A fitted model's guesses for known or invented materials (not simulated directly)

[ML-r2SCAN+rVV10] LiAg2P3S9(401) (C2/m), from the bulk band edges: valence band maximum below the vacuum level = 5.93 eV
[ML-DFT-r2SCAN] Ba2Pt3Se8(110) (C2/m), from the bulk band edges: valence band maximum below the vacuum level = 4.67 eV
[ML-r2SCAN+rVV10] CuC2I2Br4N4F4 (R3), (5-1-43) surface, from the bulk band edges: valence band maximum below the vacuum level = 6.68 eV
[ML-DFT-HSE06] Mg3MnO4(103) (Pmmm), from the bulk band edges: valence band maximum below the vacuum level = 4.29 eV